Surrogate-model predictions

Crystal; Space group; Case; Theory; Remark; Result
cubic ZnS; -; cobalt in an interstitial position next to hydrogen in an interstitial position; estimated HSE; -; E_bind for Co(i)[2+] + H(i)[+] -> (Co(i)–H(i))[3+] (energy cost of separating the pair) -0.83 eV
TiO2; I41/amd; Ni migration by the interstitial mechanism, anatase, charge +3; ML-predicted HSE; -; migration barrier 0.84 eV
wurtzite GaN; P63mc; carbon substituting for gallium next to sodium substituting for gallium; surrogate HSE; shallow levels aren't counted; donor level (0/+) below Ec 2.72 eV
BN; F-43m; phosphorus substituting for boron next to tantalum substituting for boron; estimated HSE; -; E_bind for neutral pair from neutral constituents (energy cost of separating the pair) 1.63 eV
rocksalt MgO; -; boron substituting for magnesium next to nitrogen in an interstitial position; estimated HSE; -; E_bind for B(Mg)[+] + N(i)[0] -> (B(Mg)–N(i))[+] (energy cost of separating the pair) 1.77 eV
2H-AlN; -; arsenic substituting for nitrogen next to indium substituting for aluminum; surrogate HSE; -; E_bind for Fermi level in the middle of the gap (energy cost of separating the pair) -0.07 eV
monoclinic ZrO2; -; hafnium substituting for zirconium next to copper in an interstitial position; estimated HSE; shallow levels aren't counted; transition level (-/+) below Ec 0.63 eV
β-Ga2O3; C2/m; arsenic substituting for gallium next to calcium substituting for gallium; ML-HSE; shallow levels aren't counted; transition level (-/+) above Ev 3.32 eV
rutile GeO2; P42/mnm; strontium substituting for germanium next to a germanium-site vacancy; surrogate HSE; -; E_bind for Sr(Ge)[-] + V(Ge)[0] -> (Sr(Ge)–V(Ge))[-] (energy cost of separating the pair) 2.66 eV
3C-SiC; -; chlorine substituting for carbon next to potassium in an interstitial position; ML-HSE; -; E_bind for Cl(C)[+] + K(i)[+] -> (Cl(C)–K(i))[2+] (energy cost of separating the pair) -0.04 eV
CaF2; Fm-3m; Li on Ca's site next to O on F's site; surrogate HSE; -; E_bind for Li(Ca)[-] + O(F)[0] -> (Li(Ca)–O(F))[-] (energy cost of separating the pair) 0.43 eV
theta-Al2O3; -; phosphorus substituting for aluminum next to cobalt in an interstitial position; ML-HSE; -; E_bind for neutral pair from neutral constituents (energy cost of separating the pair) 1.44 eV
zincblende CdTe; -; C(i) diffusion, q=-1; ML-predicted r²SCAN; -; migration barrier 0.67 eV
ordered Hf0.5Zr0.5O2; Pc; fluorine substituting for oxygen next to silicon substituting for zirconium, ordered alloy; ML-predicted HSE; -; E_bind for F(O)[-] + Si(Zr)[2-] + 2 e⁻ -> (F(O)–Si(Zr))[5-] (energy cost of separating the pair) 1.1 eV
BeO; P63mc; P migration by the interstitial mechanism, wurtzite, charge +1; surrogate HSE; -; migration barrier 1.49 eV
CuAu-I ordered In0.5Ga0.5As; P-4m2; rhenium substituting for indium next to an arsenic-site vacancy, ordered alloy; ML-HSE; -; E_bind for Fermi level in the middle of the gap (energy cost of separating the pair) 0.11 eV
InGaZnO4; P2/m; hafnium substituting for indium next to iron in an interstitial position, ordered alloy; ML-HSE; -; E_bind for Hf(In)[+] + Fe(i)[+] -> (Hf(In)–Fe(i))[2+] (energy cost of separating the pair) -0.3 eV
monoclinic HfO2; P21/c; Al on Hf's site next to interstitial O; ML-HSE; -; E_bind for Al(Hf)[-] + O(i)[+] -> (Al(Hf)–O(i))[0] (energy cost of separating the pair) 1.2 eV
Ge-I; -; substitutional silver dopant next to sodium in an interstitial position; ML-predicted HSE; -; E_bind for Ag(Ge)[-] + Na(i)[+] -> (Ag(Ge)–Na(i))[0] (energy cost of separating the pair) 0.58 eV
rhombohedral YOF; -; W(i) diffusion, q=+1; surrogate r²SCAN; -; migration barrier 1.66 eV
A-La2O3; -; hafnium substituting for lanthanum next to beryllium in an interstitial position; ML-predicted HSE; shallow levels aren't counted; transition level (+/3+) above Ev 3.91 eV
diamond cubic Si; Fd-3m; substitutional arsenic dopant next to iron in an interstitial position; ML-predicted HSE; -; E_bind for neutral pair from neutral constituents (energy cost of separating the pair) 0.09 eV
cubic Y2O3; -; carbon substituting for oxygen next to an oxygen-site vacancy; ML-HSE; -; E_bind for C(O)[4+] + V(O)[2+] -> (C(O)–V(O))[6+] (energy cost of separating the pair) -1.4 eV
tetragonal SrTiO3; I4/mcm; silver substituting for strontium next to zinc substituting for strontium; estimated HSE; -; E_bind for Ag(Sr)[-] + Zn(Sr)[2-] -> (Ag(Sr)–Zn(Sr))[3-] (energy cost of separating the pair) -0.01 eV